Estimates from a network trained on simulations (not first-principles results)

## Ir2Si(001) [Pnma] on a Bi2Se3O10(11-1) [C2/c] substrate
ML-r2SCAN+rVV10 results
remark: this method failed a lab check
work of separation: 1.26 J/m²

## CuSbS2(001) [Pnma] on an AlSb(110) [F-43m] substrate
ML-r2SCAN+rVV10 results
remark: this method failed a lab check
work of separation: 0.54 J/m²

## MgAl2O4(110) [Fd-3m] on a ZrO2(110) [Pca2_1] substrate
ML-r2SCAN+rVV10 results
remark: this method failed a lab check
work of separation: 2.68 J/m²

## LiBr(100) [Fm-3m] on a C(111) [Fd-3m] substrate, lattice match 2
ML-r2SCAN+rVV10 results
remark: this method failed a lab check
work of separation: 0.94 J/m²

## Mg(0001) [P6_3/mmc] on a Ba3SiO5(112) [I4/mcm] substrate
ML-r2SCAN+rVV10 results
remark: this method failed a lab check
work of separation: 0.47 J/m²

## Ag3AsSe3(11-20) [R3c] on a LaCuO2(01-12) [R-3m] substrate, lattice match 2
ML-r2SCAN+rVV10 results
remark: this method failed a lab check
work of separation: 0.67 J/m²

## Cmcm YGe3(010) on P63/mmc AuSn(10-11)
ML-r2SCAN+rVV10 results
remark: this method failed a lab check
work of separation: 2.25 J/m²

## YSi2(10-11) [P6/mmm] on a FeS2(100) [Pa-3] substrate
ML-r2SCAN+rVV10 results
remark: this method failed a lab check
work of separation: 1.36 J/m²